These calculated values have been blurred a little, so none is exact

monoclinic hafnia, silicon–oxygen complex (Si_Hf–O_i); approximate HSE; donor level (+/0) above Ev: 1.87 eV
Si (silicon), selenium–oxygen complex (Se_Si–O_i); approximate HSE; donor level (+/0) above Ev: 0.75 eV
beta-silicon nitride, hafnium–oxygen complex (Hf_Si–O_N); approximate HSE (remark: the host may rearrange around Hf_Si–O_N(-1)); transition level (−/3−) above Ev: 4.18 eV
monoclinic ZrO2 (P21/c), Sr on Zr's site next to interstitial F; approximate HSE (remark: Sr_Zr–F_i(0) can rearrange into a lower defect; the host may rearrange around Sr_Zr–F_i(0); Sr_Zr–F_i(-1) can rearrange into a lower defect; the host may rearrange around Sr_Zr–F_i(-1); Sr_Zr–F_i can rearrange into a lower defect); acceptor level (0/−) above Ev: 1.08 eV
AlN (aluminum nitride), hafnium–magnesium complex (Hf_Al–Mg_Al); approximate HSE; acceptor level (0/−) above Ev: 4.96 eV
ZnO (zinc(II) oxide), indium–hydrogen complex (In_Zn–H_i); approximate HSE; transition level (2+/0) above Ev: 2.45 eV
hexagonal lanthana, vacancy–hydrogen complex (V_O–H_i); approximate HSE (remark: the atom fills the vacancy); transition level (+/2−) above Ev: 4.67 eV